# Values estimated by a neural network for real and hypothetical materials

We ran ML-r2SCAN on Sr4Si4GeIr3O24 [P1] and found that its low-frequency dielectric constant is 15.0.
We ran ML-r2SCAN on Au2(Se2O5)(SeO3)2 [C2/c] and found that its low-frequency dielectric constant is 7.5.
We ran ML-r²SCAN+rVV10 and HSE06 on C6H6N2O5 [P-1] and found that its low-frequency dielectric constant is 4.54.
When Co1 Ga3 O6 [R3] is calculated with ML-r²SCAN+U, the low-frequency dielectric constant is 12.6.
We ran ML-r2SCAN on Hf1 Pt1 Sb1 [C2/c] and found that its low-frequency dielectric constant is 27.0.
When O4 S3 Y4 [I4/mmm] is calculated with ML-r2SCAN, the low-frequency dielectric constant is 19.0.
When Ga-1212 (Sr2YCu2GaO7) is calculated with ML-HSE06, the low-frequency dielectric constant is 13.6.
When Ho1 Rb1 Te3 Zn1 [Cmcm] is calculated with ML-r²SCAN and r²SCAN+rVV10, the low-frequency dielectric constant is 11.7.
We ran ML-r2SCAN on Mg1 N2 Pb1 [I-42d] and found that its low-frequency dielectric constant is 14.1.
When strontium metaniobate [Cc] is calculated with ML-r2SCAN, the low-frequency dielectric constant is 65.1.
We ran ML-r²SCAN and HSE06 on As1 Cu2 O7 V1 [Cm] and found that its low-frequency dielectric constant is 10.7.
We ran ML-HSEsol on H2 O1 Sr2 [Ibam] and found that its low-frequency dielectric constant is 10.0.
When Ag5 Cl1 F4 [Fddd] is calculated with ML-r²SCAN and HSE06, the low-frequency dielectric constant is 9.5.
We ran ML-r²SCAN0 on BaBr2·H2O [Pnma] and found that its low-frequency dielectric constant is 8.4.
We ran ML-r2SCAN on zinc pertechnetate [P-3m1] and found that its low-frequency dielectric constant is 5.90.
When Hf1 O9 Sr3 V2 [C2] is calculated with ML-r²SCAN+U and HSE06, the low-frequency dielectric constant is 54.7.
When C1 Cl1 Gd1 N2 [P21/m] is calculated with ML-r²SCAN and r²SCAN+rVV10, the low-frequency dielectric constant is 11.8.
When Ba2 Hf7 O16 [R-3] is calculated with ML-PBE0, the low-frequency dielectric constant is 18.7.
We ran ML-r²SCAN+U and HSE06 on Cd2Ni(PO4)2 [P21/c] and found that its low-frequency dielectric constant is 9.0.
We ran ML-r2SCAN on Mg1 N4 Np2 [Cmcm] and found that its low-frequency dielectric constant is 42.1.
When Cs2 Cu2 Hf1 Te4 [P21] is calculated with ML-r²SCAN and r²SCAN+rVV10, the low-frequency dielectric constant is 8.4.
When Na1 S3 Si1 Sr3 [P-1] is calculated with ML-r2SCAN, the low-frequency dielectric constant is 10.9.
We ran ML-r²SCAN and r²SCAN+rVV10 on Cs1 Ga3 Te4 [Pbam] and found that its low-frequency dielectric constant is 11.1.
We ran ML-HSE06 on GaTiO3 [P-31m] and found that its low-frequency dielectric constant is 20.1.
We ran ML-r2SCAN on hafnium oxysulfide [P213] and found that its low-frequency dielectric constant is 16.1.
When La6 N10 Zr3 [C2/m] is calculated with ML-r2SCAN, the low-frequency dielectric constant is 108.
We ran ML-r2SCAN on C14 Se7 Si3 [P-43m] and found that its low-frequency dielectric constant is 7.9.
When boron sulfide [C2] is calculated with ML-r²SCAN+U and PBEsol+U, the low-frequency dielectric constant is 6.19.
We ran ML-r²SCAN+U and HSE06 on V9Cr4Fe2W3O30 [Pccm] and found that its low-frequency dielectric constant is 17.2.
We ran ML-r²SCAN and PBEsol+U on Bi4 Cd1 Se7 [P-62m] and found that its low-frequency dielectric constant is 63.6.
When Ba4RhSbO8 [Cmmm] is calculated with ML-r2SCAN, the low-frequency dielectric constant is 16.0.
We ran ML-r2SCAN on Tl2GeO5 [Cmcm] and found that its low-frequency dielectric constant is 17.6.